Output of a DFT surrogate.

ML-HSE06 gives LiHoTe2 (#113) an optical birefringence of 0.061.
ML-HSE06 gives olivine MgLiPO4 an optical birefringence of 0.016.
ML-HSE06 predicts that NaZn4SbO7 (P63mc) has an optical birefringence of 0.008.
ML-r²SCAN and r²SCAN+rVV10 gives GeS2 (#72) an optical birefringence of 0.504.